ML estimates (not simulated directly)

ordered Mg0.25Cd0.5Zn0.25Te (I-42m) was studied in ML-rev-vdW-DF2, where its energy of formation equals -0.49 eV/atom.
Within ML-r2SCAN, Ba7Sr4PdAu7 (Pmmm) is found to have an energy of formation of -0.66 eV/atom.
Within ML-r2SCAN, ordered Zr0.5Ti1.5AlZn3Rh2 (Pmmn) is found to have an energy of formation of -0.61 eV/atom.
LiNpSe2 (R-3m) was studied in ML-rev-vdW-DF2, where its energy of formation equals -1.37 eV/atom.